La2Ir6Sb (C2/m, #12) was studied in ML-DFT (r2SCAN), where its smallest principal value of unscreened ħω_p equals 2.32 eV.